Mg3Rh2Cl6F8 (P1) by ML-r2SCAN → hole effective mass mh* 7 m_0
aluminum monosulfide (R3m) by ML-r2SCAN+rVV10 → hole effective mass mh* 0.7 m_0
BaSrZr2S6 (Pmc21) by ML-r2SCAN → hole effective mass mh* 1.2 m_0
Na3Ni2RuO6 (C2/m) by ML-r2SCAN+U → hole effective mass mh* 5 m_0